The following values are all machine-learning estimates of the named functional's results, rather than calculations or measurements. Some random noise has been added.

With exchange and correlation described by ML-HSE06, the sequential binding energy (energy with which the preformed neutral cluster holds one further neutral interstitial) for the Mn interstitial trapped by a single Sn3V defect in Ge (Fd-3m) is about 2.45 eV.
In the case of the interface between V(110) and Ti5Si3(10-10) (Mn5Si3 structure) containing 9.2 atoms of H per square nanometre (remark: this method has passed no lab check, and failed one on pairs that react), the work of separation (relaxed, with the impurity staying on whichever surface gives the lower energy) from ML-r2SCAN+rVV10 is 4.4 J/m².
With exchange and correlation described by ML-HSE06, the binding energy (drop in energy from two distant neutral defects to one neutral pair) for an interstitial Na atom and substitutional As on the Ge site in adjacent positions in the SiGe, ordered as zinc blende (the real alloy is random) lattice is 0.3 eV.
Checked the ML-r2SCAN+rVV10 relaxed adhesion energy (work per area to split the interface, minimized over which surface keeps the impurity) for the Ni(001)/β-gallia-type Ga2O3(010) interface after the addition of Cl at a dose of 5.1e14 cm^-2 (remark: this method failed a lab check: a work of adhesion's change between two substrates) and got about 0.2 J/m².
With exchange and correlation described by ML-HSE06, the defect-defect binding energy for rutile GeO2 containing a single Sb atom replacing O and Ba on the Ge sublattice as nearest neighbours (remark: all defects neutral) is 4.67 eV.
Turning to the B_i defect added to a vacant site bordered by three As in substitutional positions in Ge (Fd-3m), the ML-HSE06 capture energy (drop in energy on adding one neutral interstitial to the neutral cluster) amounts to about 4.28 eV.
The ML-HSE06 data give the neutral-pair binding energy for a complex of Na occupying one Si site and a single N interstitial at nearest-neighbour separation in Si as 1.85 eV.
For Sn substituting for Si at an interface site in the Re/Si(001) stack (remark: an idealized interface), we find the ML-r2SCAN dopant segregation energy (positive if the dopant prefers the semiconductor interior to every interface site) to be about -0.56 eV.
ML-r2SCAN puts the relaxed interfacial work of separation for the Cu(111)/β-gallia-type Ga2O3(100) boundary decorated with Si at an areal density of 7.6 nm^-2 (remark: not checked against measurements) at about 0.6 J/m².
The dopant segregation energy for substitutional C on the Si site at an interface site in the Lu/SiGe(001) stack (remark: an idealized interface), according to ML-r2SCAN, is -1.4 eV.
For the relaxed work of separation (impurity left on the energetically preferred surface) of the Pd(001)/YOF(0001) (rhombohedral oxyfluoride structure) junction incorporating a sheet density of 4.0e14 C atoms per cm² (remark: this method failed a lab check: a work of adhesion's change between two substrates), ML-r2SCAN+rVV10 yields 0.57 J/m2.
The ML-HSE06 functional places the pairing energy (isolated neutral defects minus neutral pair, positive if bound) for As substituting for Zr adjacent to Si substituting for O in ZrO2 at 4.71 eV.
The short answer is that the ML-r2SCAN+rVV10 work of separation (relaxed, with the impurity staying on whichever surface gives the lower energy) for Ta(110) on rock salt-type ZrN(001) with 6.7 Cr atoms per square nanometre trapped beneath the film (remark: this method has passed no lab check, and failed one on pairs that react) is 4.1 J/m².
With ML-HSE06, the binding energy (separated minus paired, all defects neutral) for silicon with Pd at a site normally held by Si sitting right next to Na at an interstitial site is 1.56 eV.
For an extra C atom between lattice sites directly beside substitutional Pd in Ge, the ML-HSE06 association energy (energy released on pairing, with all species neutral) is 1.1 eV.
System: Sr(001)/Ti-ended Mn5Si3-type Ti5Si3(0001) with 5.6e14 H atoms per square centimetre between film and substrate (remark: this method has passed no lab check, and failed one on pairs that react); functional: ML-r2SCAN+rVV10; relaxed work of separation: 1.6 J/m2.
Using ML-r2SCAN, we find that the bulk-to-interface transfer energy (dopant energy at the best interface site minus that in the semiconductor) for ZrGe on Si(111) with an interstitial Hf atom at the interface (remark: an idealized interface) is -1.5 eV.
